Rough figures, taken from calculations and perturbed at random

With approximate DFT-HSE06, we obtain for a C_{O}-B_{Si} pair in alpha-quartz SiO₂ a binding energy (positive if they attract) (B_Si(-1) + C_O(0) → B_Si–C_O(-1)) of 0.65 eV.

With approximate DFT-HSE06, we obtain for a Mg_{Hf}-Ba_{Hf} pair in monoclinic HfO₂ (space group P2₁/c) a binding energy (positive if they attract) (Ba_Hf(-2) + Mg_Hf(-2) → Ba_Hf–Mg_Hf(-4)) of -0.3 eV.

With approximate DFT-HSE06, we obtain for a V_{Zn}-W_{In} pair in InGaZnO₄ (space group P2/m) (long-range-ordered alloy) (remark: W_In(+3) may not be converged) a binding energy (positive if they attract) (W_In(+3) + v_Zn(-1) → W_In–v_Zn(+2)) of 1.29 eV.

With approximate DFT-HSE06, we obtain for a La_{Zr}-F_{O} pair in ordered Hf₀.₅Zr₀.₅O₂ (space group Pc) (long-range-ordered alloy) a transition level above valence band (+1/0) of 0.57 eV.

Calculations on Be on Ga's site next to Mg on Ga's site in beta-Ga2O3 (space group C2/m) with approximate DFT-HSE06 yield a transition level below conduction band (0/-1) of 2.95 eV.

With approximate DFT-HSE06, we obtain for a Zr_{Al}-C_{Al} pair in corundum (Al₂O₃) (remark: C_Al–Zr_Al(-2) has rearranged away from the named sites; the host may rearrange around C_Al–Zr_Al(-2); C_Al–Zr_Al(-3) has rearranged away from the named sites; the host may rearrange around C_Al–Zr_Al(-3)) a transition level above valence band (-2/-3) of 5.31 eV.

With approximate DFT-HSE06, we obtain for a P_{Ge}-Bi_{Ge} pair in diamond-cubic Ge (space group Fd3̄m) a binding energy (positive if they attract) (Fermi level at mid-gap) of -0.15 eV.

Calculations on a P_{N}-C_{N} pair in α-GaN with approximate DFT-HSE06 (remark: the host may rearrange around C_N(+3)) yield a binding energy (positive if they attract) (C_N(+3) + P_N(0) → C_N–P_N(+3)) of 1.42 eV.